Rough figures, taken from calculations and perturbed at random

With approximate HSE06, we obtain for interstitial H beside F replacing an O atom in o-HfO2 (Pca21) a reaction energy gain for F_O(+1) + H_i(+1) → F_O–H_i(+2) of 0.28 eV.